Output of a DFT surrogate for real and hypothetical materials (not calculations):

We ran ML-r2SCAN on a neutral Sr vacancy (V_Sr) in BaSrPt [R3m, rhombohedral] (at the Sr-rich extreme) and found that its ΔE_f is 2.1 eV. When P-6m2 WC(10-10) on P4/nmm AgLaOS(001) is calculated with ML-r2SCAN+rVV10 (remark: this method failed a lab check), the interfacial work of separation is 1.4 J/m2. We ran ML-r2SCAN on the (010) Ta3V4C5As3 surface [P1, triclinic] and found that its surface energy σ is 1.4 J/m2. When F on Se's site in Rb6HgSe4 [P63mc] is calculated with an ML model of the study of a defect (r2SCAN+rVV10, against HSE06's band edges) (remark: further charges may be stable), the E_form (mid-gap Fermi level, growth conditions favoring the defect) is 0.9 eV. When Rb3Co2F9 [C2/c, monoclinic] is calculated with ML-HSE06, the predicted band-gap energy is 4.1 eV. When Mn3RuS2F6 [C2] (at 300 K) is calculated with ML-r2SCAN+U, the phonon thermal conductivity of the isotopically pure crystal is 1.9 W/mK. When a neutral O vacancy (V_O) in LaAlO3 [R3c, rhombohedral] (at the O-rich extreme) is calculated with ML-r2SCAN, the ΔE_f is 6.9 eV. When 86Ta2O5·14In2O3 glass is calculated with ML-r2SCAN+rVV10 (remark: a learned potential made the glass), the mass density (ρ) is 7.5 g cm⁻³.